ML estimates for known or invented materials (not first-principles results):

[ML-r²SCAN] Ca3Ga7Co2Cu8Sn (P3m1): bulk modulus under hydrostatic loading = 86 GPa
[ML-r²SCAN] CrZrFeSi2 (C2/m): Debye temperature T_D = 555 K